Estimates, from a fitted model

# ML-estimated Poisson's ratio ν; ML-estimated bulk modulus [GPa]; ML-estimated thermal conductivity [W/(m K)]; ML-estimated volume per atom [Å³/atom]
Gd2TmTaO7, 0.27, 151, 1.1, 13.37
Ba0.92Ni4Sb8.74Sn3.26, 0.26, 79, 14, 23.4
Sn0.99Ag0.01Te, 0.27, 37.7, 3.8, 31.6
Al3Ti2, 0.22, 109, 30, 16.16
Si3MoH9S4, 0.27, 12.3, 2.9, 15.14
K6H8Pd, 0.23, 16.3, 2.4, 19.69
Li2Ag2As2O7, 0.35, 64, 1.4, 12.78
cubic TiZr4CeSi4 [Fm-3m], 0.23, 119, 8, 19.26
PtSe3, 0.24, 47.9, 2.9, 21.3
YbAl0.3Ni4.7, 0.30, 157, 26, 13.35
Hf2AlC0.54N0.46, 0.21, 160, 26, 15.91
ScAl3Au6, 0.37, 140, 17, 16.67
Sb0.8S0.2, 0.27, 39.5, 1.0, 28.5
ZrTa2, 0.38, 143, 16, 20.0
Ba0.02Ca0.98H2O2, 0.23, 33.0, 12, 10.98
BaSr4Ni2N4, 0.29, 57, 1.7, 21.6
Hf3SiC2, 0.21, 197, 29, 14.26
tetragonal La2SrAl2O7 [I4/mmm], 0.25, 160, 3.9, 12.09
Ti3RuC, 0.27, 196, 19, 13.55
ScFe3Br6Cl3, 0.28, 16.8, 1.1, 26.6
monoclinic RbB3H12Te2 [P21/c], 0.29, 11.8, 1.6, 14.05
LiRe2Cl9, 0.27, 14.8, 1.2, 24.3
CaY2H4O6, 0.28, 84, 2.4, 10.16
Ti3Zr2Ge3N2, 0.24, 165, 19, 14.44